Machine-learning estimates, not calculations

Crystal & Method & Work of separation [J/m²] \\
\hline
VIr3(111) [Pm-3m] grown on La10Si8O3(10-10) [P6/mmm] & ML-r²SCAN+rVV10 & 3.39 \\